ML estimates for materials that may not exist (not first-principles results)

[ML-DFT (r2SCAN)] monoclinic Ba20Ga5La7O44 (space group Pm, #6): density-of-states mass md* for holes = 6.3 m_e
[ML-DFT (r2SCAN)] tetragonal Co3GaGe4Y2 (space group P-4m2, #115): reflectance at 550 nm = 44.2 %